Properties predicted by machine learning for materials that may not exist.

ML-r²SCAN+rVV10 with HSE06 band edges run on Fm-3m RbF(100)/R-3m LaCuO2(01-12) stack finished: CBO (RbF relative to LaCuO2) = 0.15 eV
ML-r²SCAN+rVV10 with HSE06 band edges run on Fm-3m Ar(111) on I4/mmm SnF4(001), fit 2 finished: CBO (Ar relative to SnF4) = 5.70 eV
ML-r²SCAN+rVV10 with HSE06 band edges run on C2/c SrGeO3(10-1) on R-3m KPrO2(0001) (remark: 4f levels left out) finished: CBO (SrGeO3 relative to KPrO2) = -3.74 eV
ML-r²SCAN+rVV10 with HSE06 band edges run on P-3m1 MgI2(0001)/R-3m LiRhO2(0001) stack finished: CBO (MgI2 relative to LiRhO2) = -1.84 eV
ML-r²SCAN+rVV10 with HSE06 band edges run on P63/mmc BaNiO3(11-20) on P63/mmc InGaO3(11-20) finished: CBO (BaNiO3 relative to InGaO3) = -0.52 eV
ML-r²SCAN+rVV10 with HSE06 band edges run on P6_3/mmc WS2(0001)/I4/mmm Ba4As2O(101) stack finished: CBO (WS2 relative to Ba4As2O) = -0.59 eV
ML-r²SCAN+rVV10 with HSE06 band edges run on R-3m Sr2NI(0001)/C2/m Ho2Si2O7(110) stack (remark: 4f levels left out) finished: CBO (Sr2NI relative to Ho2Si2O7) = -2.27 eV
ML-r²SCAN+rVV10 with HSE06 band edges run on P6_3mc BeO(11-20)/Fm-3m Mg2Sn(110) stack finished: CBO (BeO relative to Mg2Sn) = 4.13 eV
ML-r²SCAN+rVV10 with HSE06 band edges run on Fm-3m BaS(100)/P-3m1 CaMg2As2(10-11) stack finished: CBO (BaS relative to CaMg2As2) = -0.56 eV
ML-r²SCAN+rVV10 with HSE06 band edges run on I-42d CdGeAs2(100)/Fm-3m BaS(100) stack finished: CBO (CdGeAs2 relative to BaS) = -0.86 eV
ML-r²SCAN+rVV10 with HSE06 band edges run on P3_121 BaZnO2(10-10)/Fm-3m KF(100) stack finished: CBO (BaZnO2 relative to KF) = -1.29 eV
ML-r²SCAN+rVV10 with HSE06 band edges run on Fd-3m ZnGa2O4(110)/Fm-3m PbF2(110) stack finished: CBO (ZnGa2O4 relative to PbF2) = -1.02 eV
ML-r²SCAN+rVV10 with HSE06 band edges run on P2_13 FeSi(100)/I-42d CdSnAs2(100) stack finished: CBO (FeSi relative to CdSnAs2) = 0.97 eV
ML-r²SCAN+rVV10 with HSE06 band edges run on F-43m GaAs(110)/Cmcm MgTi2O5(001) stack, coincidence cell 3 finished: CBO (GaAs relative to MgTi2O5) = -0.03 eV
ML-r²SCAN+rVV10 with HSE06 band edges run on Pnma LaGaO3(001)/I4_1/a SrZnF4(101) stack finished: CBO (LaGaO3 relative to SrZnF4) = 0.48 eV
ML-r²SCAN+rVV10 with HSE06 band edges run on I-42d AgAlSe2(103)/Cmce BaSiN2(010) stack finished: CBO (AgAlSe2 relative to BaSiN2) = -3.37 eV